{"formula": "Ta2B on H-terminated diamond(110)", "xc": "ML-r²SCAN with HSE06 band edges", "remark": "this method failed a lab check", "electron barrier [eV]": 4.82}
{"formula": "SrHf0.5Ti0.5O3/PbTiO3 on Ba0.5Sr0.5HfO3(001)", "xc": "an ML model of a dielectric-dependent hybrid+SOC", "remark": "this method failed a lab check", "electron barrier from the first layer into the second [eV]": -1.03}
{"formula": "MgZn3Pt2O8", "sg": "P-3", "xc": "ML-r²SCAN, averaged at 300 K, over all directions", "mean hole mass [mₑ]": 2.85}
{"formula": "Pb(111)/YTaO4(−111) (M′-fergusonite type) interface", "xc": "ML-r²SCAN+rVV10 with HSE06 band edges", "electron barrier [eV]": 1.48}
{"formula": "BaB4N5H", "sg": "P21/c", "xc": "ML-HSE06", "estimated band gap [eV]": 4.12}
{"formula": "Ga6RuNi5(110)", "sg": "Cmmm, orthorhombic", "xc": "ML-r²SCAN", "adsorption energy of OH by r2SCAN [eV]": -0.21}
{"formula": "Pd(001)/ThO2(111) (fluorite type) interface", "xc": "ML-r²SCAN+rVV10 with HSE06 band edges", "electron barrier [eV]": 3.06}
{"formula": "LiPaUO6", "sg": "C2/c", "xc": "ML-r²SCAN", "hole mass [m_e]": 2.51}
{"formula": "amorphous SiO2/HfO2 with a mixed-oxide dipole layer (75% Ba, 25% Yb)", "xc": "ML-r²SCAN", "remark": "a learned potential made the glass; this method failed a lab check; the HfO2 is largely crystalline", "threshold shift [V]": -1.164}
{"formula": "UPO4Br", "sg": "Pna21, orthorhombic", "xc": "ML-r²SCAN+U", "mean electron effective mass [electron masses]": 17.8}
{"formula": "AlTi63", "sg": "Fmm2, orthorhombic", "xc": "ML-r²SCAN", "formation energy [eV per atom]": 0.02}
{"formula": "Ca3Ge2Se2O14", "sg": "C2/c, monoclinic", "case": "neutral vacant Ge site, Ge-rich regime", "xc": "ML-r²SCAN+rVV10", "formation energy [eV]": 7.88}
{"formula": "K3Sb2Br6Cl3", "sg": "P-3m1, trigonal", "xc": "ML-r²SCAN+rVV10", "mean electron effective mass [electron masses]": 0.47}
{"formula": "ULi2O2Br4", "sg": "C2/m, monoclinic", "xc": "ML-r²SCAN", "mean electron effective mass [electron masses]": 24.4}
{"formula": "Hf–Nb–O glass (28 at.% Hf, 4.6 at.% Nb and 67.4 at.% O)", "xc": "ML-r²SCAN+rVV10", "remark": "a learned potential made the glass", "Young's modulus [GPa]": 142}
{"formula": "Pd12WMg3(102)", "sg": "P4/mmm, tetragonal", "xc": "ML-r²SCAN", "surface energy [J/m²]": 1.70}